{"formula": "Mo(110) contact to ML MoSi2N4", "xc": "ML-r2SCAN+rVV10 with HSE06 band edges", "remark": "this method failed a lab check", "n-type SBH [eV]": -0.05}
{"formula": "Ni(111) contact to ML ZrSe2", "xc": "ML-r2SCAN+rVV10 with HSE06 band edges", "remark": "this method failed a lab check", "n-type SBH [eV]": 0.30}
{"formula": "monolayer GeSe on Cd(10-10)", "xc": "ML-r2SCAN+rVV10 with HSE06 band edges", "remark": "this method failed a lab check", "n-type SBH [eV]": 0.76}
{"formula": "monolayer PtS2 on Au(110)", "xc": "ML-r2SCAN+rVV10 with HSE06 band edges", "remark": "this method failed a lab check", "n-type SBH [eV]": 0.84}
{"formula": "PdBi2 contact to ML PtTe2", "xc": "ML-r2SCAN+rVV10 with HSE06 band edges", "remark": "this method failed a lab check", "n-type SBH [eV]": 0.54}
{"formula": "AuAl2(111) contact to ML PdSe2", "xc": "ML-r2SCAN+rVV10 with HSE06 band edges", "remark": "this method failed a lab check", "n-type SBH [eV]": 0.93}
{"formula": "monolayer GaS on Ta(111)", "xc": "ML-r2SCAN+rVV10 with HSE06 band edges", "remark": "this method failed a lab check", "n-type SBH [eV]": 1.70}
{"formula": "monolayer HfS2 on PtTe", "xc": "ML-r2SCAN+rVV10 with HSE06 band edges", "remark": "this method failed a lab check", "n-type SBH [eV]": 0.28}